# Approximate values from a learned model for real and hypothetical materials (not simulated directly)

When SrRh2SnP (P4/nmm) is calculated with ML-r2SCAN meta-GGA, the plasma frequency is 3.9 eV. We ran ML-r2SCAN meta-GGA on LiGdBr4 (I41/a) and found that its hole mass is 2.3 m_e. We ran ML-r2SCAN meta-GGA on TaW₄Ge₂Si₈ (P6̄m2, #187) and found that its formation energy is -0.2 eV per atom. When a-Zr–Si–O (20.7 at.% Zr, 12.7 at.% Si and 66.7 at.% O) is calculated with ML-r2SCAN+rVV10 (remark: a learned potential made the glass), the Young's modulus is 103 GPa. We ran ML-HSE06 with spin–orbit coupling on the junction between InAs and In₀.₉₃₇₅Al₀.₀₆₂₅As₀.₆₈₇₅P₀.₃₁₂₅ on a (110) AlP₀.₅Sb₀.₅ substrate (remark: this method failed a lab check) and found that its hole barrier from the first layer into the second is 0.2 eV. When the amorphous SiO₂/HfO₂ interface modified by an oxide layer of 50 at.% Ca and 50 at.% Ho on a cation basis is calculated with ML-r2SCAN meta-GGA (remark: a learned potential made the glass; this method failed a lab check; the HfO2 is largely crystalline), the threshold shift is -0.64 V. When Rb₄Be₆FeSe₉ (0 1 1̄) (P1, #1) (from the bulk band edges) is calculated with ML-r2SCAN meta-GGA, the ionization energy is 3.8 eV. We ran ML-r2SCAN meta-GGA on LaPaO₄ (P6₂22, #180) and found that its static dielectric constant is 25. When Taᵢ in AlTaO₄ (C2/m, #12) is calculated with ML-HSE06 hybrid DFT (remark: further charges may be stable), the transition level above valence band (+1/0) is 4.6 eV. We ran ML-r2SCAN meta-GGA on Mn4NbGa3 (Pmm2) and found that its plasma frequency is 2.9 eV. We ran ML-r2SCAN+rVV10 with HSE06 band edges on the Pb(111)/monolayer BiOCl junction (remark: this method failed a lab check) and found that its electron barrier is -0.3 eV. We ran ML-r2SCAN meta-GGA on a film of largely disordered Zr₃Ni on Al₂O₃ (remark: a learned potential made the glass; this method failed a lab check) and found that its effective work function is 3.6 eV. When FeThTe₃ (P2₁/m, #11) is calculated with ML-r2SCAN+rVV10, the shear modulus is 18 GPa. We ran ML-r2SCAN+rVV10 on Ba₃YTe₄ (Cmmm, #65) and found that its bulk modulus is 40 GPa. We ran ML-r2SCANh on Be₁₆Sn₁₅SbAs₃₂ (P4̄, #81) and found that its formation energy is -0.2 eV per atom. When a-SbS (atomic ratio Sb:S = 45:55) is calculated with ML-r2SCAN+rVV10 (remark: a learned potential made the glass), the Young's modulus is 20 GPa. We ran ML-r2SCAN+rVV10 on AcNaTe₂ (P2₁/m, #11) and found that its bulk modulus is 31 GPa. We ran ML-r2SCAN with HSE06 band edges on Seᵢ in ZnSb₂Se₄ (I4̄, #82) (at the allowed chemical potentials that minimize its formation energy) (remark: further charges may be stable) and found that its formation energy with Fermi level in mid gap is 1.1 eV. When the junction between BiAl₀.₇₅Sc₀.₂₅O₃ and Ba₀.₅Ca₀.₅GeO₃ on a (001) LaScO₃ substrate is calculated with an ML model of a dielectric-dependent hybrid with spin–orbit coupling (remark: this method failed a lab check), the electron barrier from the first layer into the second is -1.8 eV. When Tl₅Se₂Cl (P4/ncc, #130) is calculated with ML-r2SCAN+rVV10, the electron effective mass is 0.27 electron masses. We ran ML-r2SCAN+rVV10 on cubic NdB₆(111)/cubic CdTe(110) (remark: this method failed a lab check) and found that its work of separation is 0.5 J/m². We ran ML-r2SCAN on a learned potential's paths on Zn diffusion via vacancies in Au₂ZnAl₂ (Pmmn, #59) (path: the easiest) and found that its migration barrier is 0.8 eV. We ran an ML model of a dielectric-dependent hybrid with spin–orbit coupling on the junction between NaTa₀.₂₅Sb₀.₇₅O₃ and LaGa₀.₅Sc₀.₅O₃ on a (001) PrScO₃ substrate (remark: this method failed a lab check) and found that its electron barrier from the first layer into the second is 3.3 eV. We ran ML-r2SCAN with HSE06 band edges on Sn_Al in B1 AlN (remark: further charges may be stable) and found that its transition level above valence band (0/-1) is 4.3 eV.